Estimated by a model fitted to DFT

ML-r2SCAN+rVV10 run on face-centered cubic Pt (111) on a cubic LaRh₂ (111) substrate finished: work of interfacial separation = 3.77 J/m²
ML-r2SCAN+rVV10 run on interface between CuAu (101) and Ga₂O₃ (100) (β-gallia type) (remark: this method failed a lab check: a work of adhesion's change between two substrates) finished: work of separation (WoS) = 0.81 J/m²